{"compound": "body-centered cubic Mo", "system": "single rhodium impurity atom", "method": "ML-r2SCAN", "enthalpy of solution from the pure element [eV]": 0.60}
{"compound": "fcc Al", "system": "single iron impurity atom", "method": "ML-r2SCAN", "enthalpy of solution from the pure element [eV]": -0.44}